crystal, space group, theory, result
Sn2CuSb3, "P3m1, No. 156", ML-r2SCAN meta-GGA, bulk elastic modulus 48 GPa
CuDyS2, "R-3m, No. 166", ML-r²SCAN+rVV10, static relative permittivity 11